Machine-learning estimates, not calculations

According to ML-predicted HSE06, an In_Zr substitution paired with a H_i interstitial in monoclinic ZrO2 (remark: shallow levels aren't counted) has a transition level for +1/0 relative to the VBM of 0.38 eV.